crystal, space group, system, theory, remark, result
B₀.₇Ti₀.₃O₁.₆₅/GaN, -, -, ML-r²SCAN with hybrid band edges, a learned potential made the glass; this method failed a lab check, conduction band offset of B₀.₇Ti₀.₃O₁.₆₅ with respect to GaN 1.90 eV
InZrSbO6, P2, -, ML-r²SCAN+rVV10, -, estimated bandgap energy 3.36 eV
Ba₄Cr₂NbS₉, P321, -, ML-r²SCAN and r²SCAN+rVV10, -, ε_inf 7.03
Ra5Hg3Sb, Cmcm, (130) surface, ML-r²SCAN+rVV10, -, work function 2.51 eV
SiS₂ (silicon(IV) sulfide), I-42d, boron substitutional on silicon, "an ML model of the study of a defect (r²SCAN, against HSE06's band edges)", further charges may be stable, defect formation energy at mid-gap under the most favorable growth conditions 0.47 eV
CaZnGa2, Cmcm, (010) surface, ML-RPBE, -, RPBE adsorption energy of H 0.09 eV
Ti₀.₆Sc₀.₄Te₁.₈/1L-MoTe₂, -, -, ML-r²SCAN with hybrid band edges, a learned potential made the glass; this method failed a lab check, conduction band offset of Ti₀.₆Sc₀.₄Te₁.₈ with respect to MoTe₂ 0.84 eV
Ag₂ZnO₄, Fddd, -, ML-HSE06, -, estimated bandgap energy 1.68 eV
SrZrₓSn₁₋ₓO₃ (x = 0.75)/LaScO₃ heterojunction grown on SrHf₀.₅Ti₀.₅O₃(001), -, -, an ML model of a dielectric-dependent hybrid + spin-orbit coupling, this method failed a lab check, conduction band offset of LaScO₃ with respect to SrZr₀.₇₅Sn₀.₂₅O₃ 0.45 eV
C₂₂H₁₈Cr₂HgO₁₀, P-1, -, ML-HSE06, -, estimated bandgap energy 3.58 eV
Ag6Te7, I4/mmm, (110) surface, ML-PBEsol, -, work function 4.93 eV
Mo₂Si₂O₇, P2₁/c, -, ML-r²SCAN+U, without LO-TO splitting, highest-frequency Γ mode without LO–TO splitting 1124 cm⁻¹